Estimates, from a fitted model

# ML-estimated thermal conductivity k [W/(m K)]; ML-estimated incompressibility [gigapascals]; ML-estimated modulus of elasticity [GPa]
Dy0.2Lu1.8O3 6.3 160 195
Br3F6Sb 1.16 12 16.5
CaZnGe 3.16 57 92
Br2O3 2.10 17 26.7
La0.5Ce0.5TlSe2 0.80 39 52
beryllium carbonate 9.2 79 141
LiSnTe2 2.52 28 36.7
Re3Te4Cl 1.30 30 43.8